Within ML-HSE, CaSrZnAs2 in P3m1 is found to have a predicted E_gap of 1.15 eV. tetragonal magnesium zinc beryllium telluride (MgZn₂BeTe₄) in I4̄2m was studied in ML-HSE, where its predicted E_gap equals 2.78 eV. Within ML-HSE, cubic actinium hafnium oxide (Ac₂Hf₂O₇) in Fd3̄m is found to have a predicted E_gap of 5.79 eV. rhombohedral SrCaSe₂S₂ in R3 was studied in ML-HSE, where its predicted E_gap equals 2.20 eV. Within ML-HSE, monoclinic francium potassium tin oxide (FrKSnO₃) in C2/c is found to have a predicted E_gap of 3.61 eV. Within ML-HSE, triclinic potassium silver magnesium telluride (KAgMgTe₂) in P1 is found to have a predicted E_gap of 2.30 eV. Within ML-HSE, C3H9AlO9 in R-3 is found to have a predicted E_gap of 7.12 eV. tetragonal cesium thallium protactinium fluoride (CsTl₂PaF₈) in I4̄m2 was studied in ML-HSE, where its predicted E_gap equals 4.72 eV. Within ML-HSE, orthorhombic calcium magnesium titanium oxide (CaMgTiO₄) in Pnma is found to have a predicted E_gap of 5.75 eV. Within ML-HSE, triclinic gallium tantalum oxide (Ga₂TaO₃) in P1 is found to have a predicted E_gap of 0.00 eV. tetragonal silver zinc gallium selenide (AgZn₂GaSe₄) in I4̄m2 was studied in ML-G0W0 with spin-orbit coupling, where its predicted E_gap equals 1.66 eV. Within ML-HSE, monoclinic SrScCrSnO₆ in Pc is found to have a predicted E_gap of 4.26 eV. Within ML-HSE, tetragonal CsAgGeSe₃ in P42₁2 is found to have a predicted E_gap of 2.13 eV. orthorhombic sodium zinc nickel fluoride (NaZnNiF₆) in Pna2₁ was studied in ML-HSE, where its predicted E_gap equals 2.84 eV. MgNiGe2O6 in C2/c was studied in ML-G0W0 with spin-orbit coupling, where its predicted E_gap equals 4.41 eV. Within ML-HSE, monoclinic C₁₇H₁₄N₄S in P2₁ is found to have a predicted E_gap of 3.35 eV.